Q: What does ML-DFT-r2SCAN give for Ca1 O1 Pt1 (space group I41md, No. 109)?
A: The lowest plasmon energy is 6.6 eV.

Q: What does ML-DFT-r2SCAN give for As1 In3 P2 (space group Cc, No. 9) (at 300 K)?
A: The c-axis lattice thermal conductivity is 31.0 W/mK.